compound  symmetry  system  method  remark  result
Pd2PtAl6  No. 164  -  ML-r2SCAN  -  ΔE_f -0.74 eV per atom
Rb3Hg2Br2F5(0 0 1) surface  No. 139  -  ML-r2SCAN  -  VBM depth below vacuum 6.34 eV
Ca4Al3SePdBO14  P1  -  ML-r²SCAN+U  -  hole effective mass 9.7 m₀
YCu2  No. 74  -  ML-PBEsol  -  intrinsic resistivity at 300 K 28.6 uOhm cm
SnSb2Te4Se2  No. 122  -  ML-r2SCAN  -  isotopically pure average lattice thermal conductivity at 300 K (r2SCAN, BTE) 0.66 W/mK
SnSb2Te4  No. 166  neutral V_Te center, Te-rich  ML-r²SCAN+rVV10  -  defect formation enthalpy ΔH_f 1.66 eV
amorphous Ge21In9Se70  -  -  ML-r²SCAN+rVV10  a learned potential made the glass  formation energy per atom -0.24 eV per atom
AlP(110)/CaPtO3(001) interface  -  -  ML-r²SCAN+rVV10 with HSE06 band edges  -  valence band offset of the film with respect to the substrate 0.61 eV
monolayer h-BN on Ag(111)  -  -  ML-r²SCAN+rVV10 with HSE06 band edges  this method failed a lab check  n-type Schottky barrier 2.67 eV
Nb  No. 229  dilute Y impurity  ML-r2SCAN  -  enthalpy of solution from the pure element 1.49 eV
LaSbO3(11-20) surface  No. 160  -  an ML model of the study of adsorption in HSE06 (starting from r²SCAN+rVV10's structures)  -  hybrid-DFT (HSE06) adsorption energy for *H 0.72 eV
interface of AlAs1−xPx (x = 0.1875) with AlAs, pseudomorphic on In0.125Al0.875As(001)  -  -  ML-HSE06 + SOC  this method failed a lab check  conduction band offset of the second layer with respect to the first layer 0.11 eV
Hf3TiO8  P-1  interstitial H  ML-r²SCAN with HSE06 band edges  further charges may be stable  (+/0) charge transition level above the VBM 3.61 eV
KBaTi2Ge2P3O16  No. 167  -  ML-r2SCAN  -  shear modulus 44.7 GPa
Sr2ZrGe3F20  No. 5  -  ML-HSE06  -  ion-clamped dielectric constant 2.04
Lu2Na2O2SeS  No. 99  -  ML-HSE06  -  estimated band gap 3.60 eV